{"formula": "monoclinic CdMgNa₆ICl₈", "sg": "#4", "xc": "ML-r²SCAN+rVV10", "electron effective mass [electron masses]": 1.31}
{"formula": "monoclinic C₁₄H₁₂I₂N₂S₂La", "sg": "#15", "xc": "ML-r²SCAN+rVV10", "electron effective mass [electron masses]": 9.5}
{"formula": "LiNb13O33", "sg": "C2/m", "xc": "ML-HSE06 with spin-orbit coupling where it matters, over all directions", "electron effective mass [electron masses]": 0.77}
{"formula": "tetragonal GaNi₂Ti₂Sb", "sg": "#122", "xc": "ML-r²SCAN", "electron effective mass [electron masses]": 0.90}
{"formula": "triclinic CrAsO₄F", "sg": "#2", "xc": "ML-r²SCAN+U", "electron effective mass [electron masses]": 2.73}
{"formula": "orthorhombic AlNa₂F₅", "sg": "#63", "xc": "ML-r²SCAN", "electron effective mass [electron masses]": 0.61}
{"formula": "monoclinic CrBaSO₆", "sg": "#5", "xc": "ML-r²SCAN", "electron effective mass [electron masses]": 17.5}
{"formula": "cubic Zn₂Ag₃KCl₈", "sg": "#215", "xc": "ML-r²SCAN", "electron effective mass [electron masses]": 0.40}
{"formula": "triclinic SnBr₂", "sg": "#2", "xc": "ML-r²SCAN+rVV10", "electron effective mass [electron masses]": 0.58}
{"formula": "tetragonal Rh₃Os₂MoCsO₁₂", "sg": "#123", "xc": "ML-HSE06+SOC", "electron effective mass [electron masses]": 1.35}
{"formula": "orthorhombic Li₂Cs₂GeO₄", "sg": "#72", "xc": "ML-r²SCAN", "electron effective mass [electron masses]": 0.43}
{"formula": "B3Pb3Se5S", "sg": "P1", "xc": "ML-r²SCAN+rVV10", "electron effective mass [electron masses]": 0.47}